Learned estimates of DFT results for materials that may not exist (not calculations)

According to ML-r2SCAN meta-GGA, hexagonal BaAlBO₃F₂ (No. 176) has a total infrared intensity of 4838 km/mol.
According to ML-r²SCAN and HSE06, monoclinic Cu₅V₂ScP₂O₁₄ (No. 5) has a total infrared intensity of 20484 km/mol.
At the ML-r2SCAN meta-GGA level, cubic Zn₄OS₃ (No. 215) shows a total infrared intensity of 3167 km/mol.
At the ML-r2SCAN meta-GGA level, hexagonal In₆Y₅O₁₅F₃ (No. 176) shows a total infrared intensity of 19746 km/mol.
According to ML-r²SCAN+U and HSE06, monoclinic CoNa₂GeO₄ (No. 7) has a total infrared intensity of 3331 km/mol.
According to ML-r2SCAN meta-GGA, orthorhombic SrSnB₂O₆ (No. 38) has a total infrared intensity of 8065 km/mol.
According to ML-r2SCAN meta-GGA, orthorhombic BiSb₇O₁₉ (No. 63) has a total infrared intensity of 22402 km/mol.
According to ML-r²SCAN and HSE06, triclinic Tm₂CuS₂O₁₄Te₂ (No. 2) has a total infrared intensity of 14850 km/mol.
According to ML-r2SCAN meta-GGA, rhombohedral MoS₃ (No. 161) has a total infrared intensity of 142 km/mol.
At the ML-r²SCAN and HSE06 level, tetragonal MnLa₂BaSe₅ (No. 140) shows a total infrared intensity of 2619 km/mol.
According to ML-r²SCAN+rVV10 and r²SCAN, AgMgInSe3 (C2221) has a total infrared intensity of 1168 km/mol.
At the ML-r²SCAN+U and HSE06 level, Pb2Mn(OH)6 (P21/c) shows a total infrared intensity of 12213 km/mol.